Estimates for ideal, clean interfaces

formula & method & remark & W$_{sep}$ [J/m^2] \\
\hline
Na (110)/Ti$_5$Si$_3$ (10$\bar{1}$0) interface & ML-r²SCAN+rVV10 & this method has passed no lab check, and failed one on pairs that react & 1.25 \\
Bi(0001) on Al-ended Ta2AlC(0001) (211 MAX structure) & ML-r²SCAN+rVV10 & this method has passed no lab check, and failed one on pairs that react & 1.04 \\
fcc Cu (111) on cubic K$_2$O (110) & ML-r²SCAN+rVV10 & this method failed a lab check: work of separation & 0.97 \\
cubic V$_3$Sb (111) on bcc W (110) & ML-r²SCAN+rVV10 & - & 4.68 \\
hexagonal WN (0001) on trigonal AlPO$_4$ (10$\bar{1}$0) & ML-r²SCAN+rVV10 & this method failed a lab check: work of separation & 1.2 \\
Na(110) on NbC(001) (rock salt structure) & ML-r²SCAN+rVV10 & this method has passed no lab check, and failed one on pairs that react & 0.93 \\
bcc Nb (110) on cubic C (111) & ML-r²SCAN+rVV10 & this method failed a lab check: work of separation & 5.86 \\
orthorhombic YGe (001) on wurtz-stannite AgCd$_2$GaS$_4$ (010) & ML-r²SCAN+rVV10 & this method failed a lab check: work of separation & 1.16 \\